These calculated values have been blurred a little, so none is exact

According to approximate HSE06, Ta on Hf's site in monoclinic HfO2 in P21/c has an E_CBM - E(0/−1) of 0.09 eV.
At the approximate HSE06 level, the N–N complex (N_C–N_C) in 4H-SiC (remark: N_C–N_C(+1) may not be converged) shows an E_CBM - E(+2/+1) of 0.07 eV.
According to approximate HSE06, the Ca–Ca complex (Ca_La–Ca_La) in rhombohedral perovskite LaAlO3 has an E_CBM - E(−1/−2) of 4.67 eV.